Surrogate-model predictions

When the nearest-neighbour pair of a single K interstitial and Mg substituting for Ga in β-Ga2O3 is calculated with ML-estimated HSE06, the binding energy (positive if they attract) (Fermi level at the host's own trapped hole's level) is 0.19 eV.
When a complex of one O atom in an interstitial position and Lu substituting for Al at nearest-neighbour separation in corundum (Al2O3) is calculated with ML-estimated HSE06, the binding energy of the complex formed via Lu_Al(0) + O_i(+1) → Lu_Al–O_i(+1) is 0.62 eV.
When the As-on-N substitution directly beside one Y atom in place of a host Al atom in wurtzite AlN (P63mc) is calculated with estimated HSE06 (remark: shallow levels aren't counted), the energy of the +4/+3 transition above the valence band top is 0.26 eV.
When mobile interstitial Ni with charge +1 in CaF2 (Fm-3m) (fluorite-type) is calculated with ML-r2SCAN, the migration barrier is 1.63 eV.